About these data: all values are estimated by a machine-learned model of the named method and are neither calculated nor measured. Some random noise has been added.

For a system consisting of the Sb/Si(111) heterointerface hosting Sn on a host lattice site (remark: an idealized interface), the ML-estimated r2SCAN best-site segregation energy is -0.5 eV.
At the ML-estimated r2SCAN level, the impurity-modified work of separation for the Cu(111)/MnP-type NiGe(210) interface with 2.0e14 atoms/cm² of C (remark: not checked against measurements) is 2.15 J/m2.
Going by ML-estimated r2SCAN+rVV10, the relaxed work of separation (impurity left on the energetically preferred surface) for the Ag(001)/MgF2(110) (rutile structure) junction incorporating S at an areal density of 6.1 nm^-2 (remark: this method failed a lab check: a work of adhesion's change between two substrates) should be 0.6 J/m2.
In the case of the vanadium-on-Ce substitution immediately neighbouring Cl substituting for O in CeO2, the binding energy (drop in energy from two distant neutral defects to one neutral pair) from ML-estimated HSE06 is 1.9 eV.
According to ML-estimated HSE06, the neutral complex binding energy for a defect pair in Si2N2O (Cmc21) with Fe at an interstitial site next to Ru substituting for Si equals about 4.99 eV.
The ML-estimated HSE06 prediction for the binding energy of the Ge monovacancy next to Pd occupying one Ge site in SiGe (remark: all defects neutral) is 1.89 eV.
Estimated pair binding energy for one Br atom in place of a host Si atom as a nearest neighbour of the O_i defect in SiGe, ordered as zinc blende (the real alloy is random) (remark: all defects neutral) (ML-estimated HSE06): about 1.18 eV.
For α-Al2O3 containing an interstitial Li atom and Fe at an interstitial site as nearest neighbours, we find the ML-estimated HSE06 binding energy (energy released when two neutral defects form a neutral pair) to be -0.2 eV.
Entry for Ru at an interstitial site at the buried interface of RhGe (MnP type)-covered Si(001) (remark: an idealized interface): ML-estimated r2SCAN segregation energy per atom (most stable interface position minus a position inside the semiconductor) = -2.05 eV.
In the ML-estimated HSE06 description of the Au interstitial held at a dopant-vacancy complex of composition Ga3V in Si (Fd-3m), the trapping energy (energy released when the neutral cluster binds one more neutral interstitial) is about 4.32 eV.
Our ML-estimated HSE06 estimate of the pairing energy (isolated neutral defects minus neutral pair, positive if bound) for the Au_i defect with substitutional Pt as its nearest neighbour in Ge (Fd-3m) is 1.3 eV.
